According to ML-r2SCAN with HSE06 band edges, a substitutional N impurity at the Se site in Ba2SiSe4 (space group Pbam, orthorhombic) (at the allowed chemical potentials that minimize its formation energy) (remark: further charges may be stable) has an energy of formation for net charge +2 with the electron chemical potential at the VBM of 2.65 eV.

At the ML-r2SCAN with HSE06 band edges level, a S interstitial in KBaTaS4 (space group P21/m, monoclinic) (at the allowed chemical potentials that minimize its formation energy) (remark: further charges may be stable) shows an energy of formation for net charge +2 with the electron chemical potential at the VBM of -0.17 eV.

At the ML-r2SCAN with HSE06 band edges level, a substitutional N impurity at the O site in Ba3Sn2O7 (space group Fmm2, orthorhombic) (at the allowed chemical potentials that minimize its formation energy) (remark: further charges may be stable) shows an energy of formation for net charge +2 with the electron chemical potential at the VBM of 0.43 eV.

At the ML-r2SCAN with HSE06 band edges level, a substitutional As impurity at the O site in baryte (barium sulfate) (at the allowed chemical potentials that minimize its formation energy) (remark: further charges may be stable) shows an energy of formation for net charge +2 with the electron chemical potential at the VBM of -1.94 eV.

At the ML-r2SCAN with HSE06 band edges level, a substitutional N impurity at the O site in YNbO4 (yttrium niobate) (space group C2/c, monoclinic) (at the allowed chemical potentials that minimize its formation energy) (remark: further charges may be stable) shows an energy of formation for net charge +2 with the electron chemical potential at the VBM of -1.07 eV.

According to ML-r2SCAN+rVV10 with HSE06 band edges, N on Te's site in Ca5MgTe6 (space group C2/m) (in the growth that favours it most) (remark: further charges may be stable) has an energy of formation for net charge +2 with the electron chemical potential at the VBM of 3.00 eV.

According to ML-r2SCAN with HSE06 band edges, antisite Zn on the S sublattice in ZnS (zinc sulfide) (space group P63mc, hexagonal) (at the allowed chemical potentials that minimize its formation energy) (remark: further charges may be stable) has an energy of formation for net charge +2 with the electron chemical potential at the VBM of -0.62 eV.

At the ML-r2SCAN+rVV10 with HSE06 band edges level, Ni on In's site in Ag2In2SeS3 (space group C2) (in the growth that favours it most) (remark: further charges may be stable) shows an energy of formation for net charge +2 with the electron chemical potential at the VBM of 1.52 eV.

At the ML-r2SCAN+rVV10 with HSE06 band edges level, a Rh interstitial in BiRhF10 (space group Pmma, orthorhombic) (at the allowed chemical potentials that minimize its formation energy) (remark: further charges may be stable) shows an energy of formation for net charge +2 with the electron chemical potential at the VBM of -0.55 eV.

At the ML-r2SCAN+rVV10 with HSE06 band edges level, a Te interstitial in Bi2Te3 (bismuth telluride) (space group R-3m, rhombohedral) (at the allowed chemical potentials that minimize its formation energy) (remark: further charges may be stable) shows an energy of formation for net charge +2 with the electron chemical potential at the VBM of 1.40 eV.

According to ML-r2SCAN+rVV10 with HSE06 band edges, a Mg interstitial in ordered Mg0.8Zn0.2Te (space group R3m, rhombohedral) (at the allowed chemical potentials that minimize its formation energy) (remark: further charges may be stable) has an energy of formation for net charge +2 with the electron chemical potential at the VBM of -1.28 eV.

According to ML-r2SCAN with HSE06 band edges, a substitutional Co impurity at the Zn site in Cu2ZnGeS4 (copper zinc germanium sulfide) (space group I-4, tetragonal) (at the allowed chemical potentials that minimize its formation energy) (remark: further charges may be stable) has an energy of formation for net charge +2 with the electron chemical potential at the VBM of 0.70 eV.